Estimated by a model fitted to DFT

a film of hexagonal Tb(10-10) on tetragonal KAlF4(001) was studied in ML-predicted r2SCAN+rVV10 (remark: this method failed a lab check: work of separation), where its interfacial work of separation equals 0.37 J/m².
Pm-3m ScRh3(111) on Pm-3m LaZn(111) was studied in ML-predicted r2SCAN+rVV10, where its interfacial work of separation equals 3.37 J/m².
a film of monoclinic TaS3(10-2) on fcc Co(111) was studied in ML-predicted r2SCAN+rVV10, where its interfacial work of separation equals 1.75 J/m².
Fm-3m PbSe(100) on R-3m Ca2AsI(10-14) was studied in ML-predicted r2SCAN+rVV10, where its interfacial work of separation equals 0.99 J/m².